Q: What does ML-r2SCAN+U give for BaMoTiO6 (P312, no. 149) (remark: without LO-TO splitting)?
A: The highest optical phonon frequency at Γ is 759 1/cm.

Q: What does ML-r2SCAN meta-GGA give for Mg3In4Mo3W4N18 (P63/mmc) (remark: without LO-TO splitting)?
A: The highest optical phonon frequency at Γ is 889 1/cm.

Q: What does ML-r2SCAN+U give for NaV3O5(PO4)2 (Pna21, no. 33) (remark: without LO-TO splitting)?
A: The highest optical phonon frequency at Γ is 1242 1/cm.

Task: estimate the ML-r2SCAN+rVV10 result for NaAgCd2B2S6 (P1, no. 1) (remark: without LO-TO splitting).
Answer: highest optical phonon frequency at Γ 833 1/cm